formula	space group	case	theory	remark	result
antifluorite Li₂O(111) with an orthorhombic Nb₂C(201) overlayer	-	-	ML-r²SCAN+rVV10	this method failed a lab check	interfacial work of separation 1.1 J/m2
Y₃Al₅Sn₃Pt	Ama2	-	ML-DFT-r2SCAN	-	shear modulus G 44 GPa
RhC₅₃	F4̄3m	-	ML-DFT-HSE06	-	formation energy 0.2 eV per atom
BeCdZn₂P₄	Pc	-	ML-DFT-HSE06	-	estimated VBM–CBM gap 1.3 eV
Sb2Se2S	C2/m	at 300 K	ML-r²SCAN+rVV10	-	k_L (no isotope scattering) 1.3 W/(m·K)
Mg(0001) on a BN(110) (zinc blende structure) substrate	-	-	ML-r²SCAN+rVV10	this method failed a lab check	interfacial work of separation 0.9 J/m2
glassy Si₁₆Al₁₅.₆Sc₆.₅O₅₅.₈N₆.₂	-	-	an ML model of a learned potential	-	ρ_mass 2.8 g/cm^3
Al(NH₃)₂Cl₃	C2/m	-	ML-r²SCAN+rVV10	-	estimated VBM–CBM gap 5.3 eV
GaCu₃Se₄	I4̄2m	-	ML-PBEsol+SOC	-	electrical resistivity at 300 K 34 μΩ-cm
cubic CaO(100) with a rhombohedral CaCN₂(011̄2) overlayer, coincidence cell 2	-	-	ML-r²SCAN+rVV10	this method failed a lab check	interfacial work of separation 0.6 J/m2
Hg₂In₄O₂SeS₄Br₂	Pm	-	ML-r²SCAN+rVV10	-	bulk modulus 35 GPa
CaMg	Pm-3m	(110) surface	ML-DFT-r2SCAN	-	E_surf 0.6 J/m2
glassy Al-Hf-Ge-O (cation ratio Al:Hf:Ge = 81:16:3)	-	-	ML-r²SCAN with HSE06's shift	a learned potential made the glass; this method failed a lab check	estimated Tauc gap 5.7 eV
Zr₂Pd₃Si₂	Pbam	-	ML-DFT-r2SCAN	-	bulk modulus 176 GPa
Fe₇SiC₁₄	Pnma	temperature: 300	ML-DFT-r2SCAN	-	directionally averaged lattice thermal conductivity κ_l at 300 K for a monoisotopic composition (Peierls–Boltzmann equation, r2SCAN) 23 W/(m·K)
CaFe₃	P4mm	-	ML-DFT-r2SCAN	-	estimated VBM–CBM gap 0.0 eV